A fitted model's guesses for real and hypothetical materials (not calculations):

Within ML-HSE06 + spin-orbit coupling, In0.0625Ga0.9375P/Al0.1875Ga0.8125As0.875P0.125 on GaAs(110) (remark: this method failed a lab check) is found to have an electron barrier from the first layer into the second of 0.0 eV. A (130) slab of Al7Cu5Ca (Imm2, #44) was studied in ML-r²SCAN, where its adsorption energy of N by r2SCAN equals -1.3 eV.